Approximate values from a learned model for known or invented materials.

Calculations on orthorhombic cadmium chromate (#63) with ML-HSE06 hybrid DFT yield a predicted electronic band gap Eg with SOC included of 3.54 eV.

With ML-r2SCAN meta-GGA, we obtain for rhombohedral Sr₂Ge(AsO₄)₂ (#166) an E_coh of 4.83 eV/atom.

With ML-r²SCAN+rVV10, we obtain for a CaF₂(111)/Cu₂O(111) junction an interfacial dipole energy of -0.89 eV.

Calculations on monoclinic Mg₃Zr₉InPd₃ (#8) with ML-r2SCAN meta-GGA yield a worst-axis ρ0λ of 43.6 ×10⁻¹⁶ Ω m².